Neural-network predictions (not calculations)

Compound	Space group	Functional	Remark	Result
PbClF(001)/SrSe(100)	-	ML-r2SCAN+rVV10 with HSE06 band edges	-	VBM of PbClF relative to SrSe -2.34 eV
Fe6Si4C2O21	P1	ML-r²SCAN	-	static relative permittivity 6.8
MgEr on AlGaSb2(001)	-	ML-r2SCAN with HSE06 band edges	this method failed a lab check; 4f levels left out	Schottky barrier to the conduction band 0.20 eV
boron monoselenide (BSe)	P3̄m1	ML-r2SCAN+rVV10	-	formation enthalpy -0.21 eV atom⁻¹
Pd₂S₃	R3̄c	ML-r²SCAN	-	predicted electronic band gap 0.00 eV
AgPbSnSbGe4	Pmmm	ML-r²SCAN	-	predicted electronic band gap 0.00 eV
Mn4Al4Pt3Rh4Au	Cm	ML-r²SCAN	-	B0 185 GPa
Ca₃Ce₂Li₄Pb₃S₁₂	C2/m	ML-HSE	-	predicted electronic band gap 1.57 eV